Neither calculated nor measured, every value below is a machine-learned model's estimate of what the named method would find. Some random noise has been added.

Note that the ML-predicted HSE06 defect-defect binding energy for one Al atom in an interstitial position next to interstitial vanadium in BAs (F-43m) (remark: all defects neutral) is about 0.8 eV.
The ML-predicted r2SCAN+rVV10 number for the separation energy per unit area (after relaxation, impurity kept on the side that minimizes the energy) of the Ta(110)/anti-rutile-type Ti2N(111) interface with 6.2e14 Mg atoms per square centimetre (remark: this method has passed no lab check, and failed one on pairs that react) is 1.84 J/m².
What does ML-predicted r2SCAN+rVV10 give for the relaxed work of adhesion of the Cr(110)-on-NaF(001) (rock salt structure) interface carrying 8.0 atoms/nm² of Cl (remark: this method failed a lab check: a work of adhesion's change between two substrates)? about 0.27 J/m2.
For the best-site segregation energy (interface minus semiconductor interior) of an extra Hf atom between lattice sites at the interface that Si(111) forms with PdCu3 (relaxed from COD 5910109) (remark: an idealized interface), ML-predicted r2SCAN yields -2.59 eV.
For the nearest-neighbour configuration of a single Zr interstitial and Hf occupying one Ge site in SiGe, ordered as zinc blende (the real alloy is random), we find the ML-predicted HSE06 binding energy (drop in energy from two distant neutral defects to one neutral pair) to be 1.7 eV.
What does ML-predicted r2SCAN give for the segregation energy (energy change on moving the dopant from inside the semiconductor to its most stable interface site) of Mg on the Si sublattice at the Si(111) face beneath a layer of PdGa (relaxed from COD 8103055) (remark: an idealized interface)? about -3.2 eV.
Evaluating the impurity-modified work of separation for Ni2Si(210) (Co2Si structure) coated with Ir(001), with H at 8.1 atoms per nm² at the boundary (remark: this method has passed no lab check, and failed one on pairs that react) with ML-predicted r2SCAN+rVV10 gives 3.72 J/m2.
The short answer is that the ML-predicted r2SCAN segregation energy for Ag at an interstitial site at the VSi2/Ge(110) interface (remark: an idealized interface) is about -2.22 eV.
Here the pair binding energy (energy of the isolated neutral defects minus that of the neutral pair) for Ti substituting for Ge and one Cd atom in place of a host Ge atom in adjacent positions in the Ge (Fd-3m) lattice is given by ML-predicted HSE06 as 0.13 eV.
If ML-predicted HSE06 is used for the Cu-on-Si substitution immediately neighbouring a vacant lattice site in silicon, the resulting pair binding strength (energy by which the neutral pair lies below its separate neutral constituents) is 1.6 eV.
At the ML-predicted HSE06 level, the binding energy (cost of moving the two defects far apart, all species neutral) for the 1NN complex of the As_P substitutional defect with O on the P sublattice in zinc-blende GaP is about 0.4 eV.
For reference, the ML-predicted r2SCAN relaxed work of separation (impurity left on the energetically preferred surface) for an interface holding C at 10.7 atoms per nm² between Fe(110) and HfC(001) (rock salt structure) (remark: not checked against measurements) is 3.53 J/m2.
The interstitial binding energy (relative to the existing neutral cluster and a distant neutral interstitial, positive if bound) that ML-predicted HSE06 assigns to the defect in germanium made by adding one Ru atom in an interstitial position to a complex of one vacancy and three Ga on adjoining lattice sites is about 3.16 eV.
For a defect pair in Al2O3 (R-3c) with Si occupying one O site next to the Mo_i defect, the neutral-pair binding energy (positive when the pair is more stable than its separate neutral parts) expected from ML-predicted HSE06 is 5.1 eV.
